These calculated values have been blurred a little, so none is exact

approximate HSE06 run on diamond-cubic Ge [Fd-3m], Bi on Ge's site next to S on Ge's site finished: binding energy (Fermi energy at the conduction band edge, positive = bound) = 1.32 eV
approximate HSE06 run on zinc-blende SiGe, germanium–silicon divacancy, an ordered alloy (remark: v_Ge–v_Si(0) can rearrange into a lower defect; v_Ge–v_Si can rearrange into a lower defect) finished: (0/1+) donor level above the valence band = 0.03 eV
approximate HSE06 run on 2H-tungsten(IV) sulfide, pair made of N at the S position and a S vacancy defect finished: binding energy (N_S[0] + Vac_S[0] → (N_S–Vac_S)[0], positive = bound) = 0.55 eV
approximate r2SCAN run on HfO2 [Pca21], vanadium migration by the interstitial mechanism, polar orthorhombic, charge +5 finished: E_mig along [0 0 1] = 1.99 eV
approximate HSE06 run on HfSiO4 [I41/amd], B on Si's site next to N on O's site (remark: B_Si–N_O(+1) has rearranged away from the named sites) finished: (1+/3+) transition level above the valence band = 1.9 eV
approximate HSE06 run on wurtzite zinc monoxide, Sn at the Zn position (remark: at or just beyond a band edge in HSE06) finished: (0/1+) donor level above the valence band = 2.13 eV
approximate HSE06 run on wurtzite aluminium nitride [P63mc], pair made of Si at the Al position and Ti at the Al position finished: (1+/2+) double donor level above the valence band = 2.94 eV
approximate r2SCAN run on BeO [P63mc], Si migration by the interstitial mechanism, wurtzite, charge +4 (remark: In r2SCAN another form that isn't compact lies up to 0.5 eV below the one that the barrier counts from) finished: energy barrier for migration within the (0 0 1) plane = 2.45 eV
approximate HSE06 run on periclase (magnesium monoxide), pair made of B at the Mg position and B at the Mg position finished: (1-/0) acceptor level above the valence band = 6 eV
approximate HSE06 run on monoclinic HfZrO4 (hafnium zirconate) [Pc], pair made of Sc at the Hf position and Si at the Hf position, an ordered alloy (remark: the host may rearrange around Sc_Hf–Si_Hf(+1)) finished: (0/1+) donor level above the valence band = 0.7 eV
approximate r2SCAN run on θ-aluminum(III) oxide [C2/m], W_i diffusion, charge state +2, unpaired electrons: 2 finished: E_mig along [0 1 0] = 1.08 eV
approximate HSE06 run on beta-gallium sesquioxide, pair made of N at the O position and Ti at the Ga position finished: (1+/2+) double donor level above the valence band = 0.97 eV